Estimates, from a fitted model

For each compound: ML-estimated atomic volume [Å³]; ML-estimated formation enthalpy [eV/atom]; ML-estimated melting temperature [kelvins]
Sr2ScTaS6 = 22 -1.94 1759
La3AlO6 = 15.5 -3.72 2301
SrSn3Pt = 26 -0.66 1227
SrBaO2F4 = 15.8 -2.89 1010
K0.8H0.2IO4 = 16.5 -0.69 635
Li2P3Pb5S14 = 23 -0.60 1023
RbSrC3S3N3 = 22 -0.48 607
LaAlSiO5 = 11.9 -3.58 1974
Li12Ni3P4 = 13.6 -0.61 1107
In5B2C9 (P-1) = 15.3 0.40 1198
Sc5Sn6BiCl14 = 27 -1.65 752
Ga2Ti2H4Se9 = 22 -0.65 747
Ca2BH8Na4N2O3 = 11.8 -1.14 878
Ba2CoFeO5 = 15.1 -2.25 1767
Cs3TiTlPb3F16 = 18.3 -2.75 784
HfScO3 = 11.4 -3.72 2489
C17H17S2 = 10.1 0.04 409
PrAuP = 21 -1.10 1710
Ba3Sb3OsC3 = 27 -0.36 1420
RbYbV2O7 = 15.9 -2.85 1547
In2SrGa2O7 = 13.5 -2.29 1882
KSnCl3 = 30 -1.58 526
HN5Ni3BrO = 13.3 -0.02 875
Cd2C3 = 14.4 0.50 1117
BaLuFeZnO5 = 13.0 -2.66 1769
Sr3NbSc3(SiO7)2 = 13.2 -3.46 1895
GdTiNbO6 = 12.2 -3.34 1961
RbFeP4O12 (C2/c) = 13.5 -2.36 1067
Rb0.2Cs1.8TcF6 (P-3m1) = 18.7 -2.83 873
Eu2B2H3O = 12.1 -1.30 1284
Rb1.7K0.3In3 = 37 -0.24 809
H2MnCuO4 = 8.8 -1.30 1027